Machine-learning estimates, not calculations

With ML-r2SCAN+rVV10, we obtain for Fm-3m Ag(110) on I-4 ZnAl2Te4(100) (remark: this method failed a lab check: work of separation) a work of separation of 0.71 J m-2. With ML-r2SCAN+rVV10, we obtain for an orthorhombic FeAl₆(001)/monoclinic ZnV₂O₆(201) junction (remark: this method failed a lab check: work of separation) a work of separation of 2.66 J m-2. With ML-r2SCAN+rVV10, we obtain for P-3m1 Sb2Te(0001) on Pnma Ni2Si(101) a work of separation of 1.49 J m-2. Calculations on a cubic RbGeI₃(100)/orthorhombic BaTiO₃(100) junction with ML-r2SCAN+rVV10 yield a work of separation of 0.62 J m-2. Calculations on P-3m1 La2O2S(0001) on P63/mmc MoTe2(0001) with ML-r2SCAN+rVV10 yield a work of separation of 0.37 J m-2. Calculations on a cubic VN(100)/tetragonal Pt₃Ge(101) junction with ML-r2SCAN+rVV10 yield a work of separation of 1.93 J m-2. Calculations on Fm-3m K2Pt(110) on I-43d Th3P4(110) with ML-r2SCAN+rVV10 yield a work of separation of 1.33 J m-2. With ML-r2SCAN+rVV10, we obtain for a trigonal MgAl₂C₂(0001)/orthorhombic PdF₄(110) junction a work of separation of 3.75 J m-2.